{"formula": "LaN5Zr3", "sg": "C2/m, monoclinic", "case": "C-on-N substitution", "xc": "ML-r²SCAN with HSE06 band edges", "remark": "further charges may be stable", "(+/0) level relative to the valence band maximum [eV]": 0.42}